Machine-learning estimates, not calculations

Formula & Space group & System & Method & Result \\
\hline
wurtzite ZnO & - & Ti on the Zn site beside a Si_Zn substitution & ML-estimated HSE06 & fixed-charge binding energy (q = +4) -1.7 eV \\
wurtzite AlN & P63mc & Na on Al's site next to Sr on Al's site & surrogate HSE06 & stabilization energy of the pair in Na_Al(0) + Sr_Al(0) → Na_Al–Sr_Al(0) 1.01 eV \\